* ordered Cd$_{0.2}$Zn$_{0.8}$Se (No. 119): ML-r2SCAN ε$_{s}$ 9.7
* NbRhSn (No. 8): ML-r2SCAN ε$_{s}$ 33.0
* K$_{2}$Pt$_{3}$SnS$_{6}$ (No. 166): ML-r2SCAN ε$_{s}$ 10.7
* InBi$_{2}$AuO$_{6}$ (No. 193): ML-r2SCAN ε$_{s}$ 32.2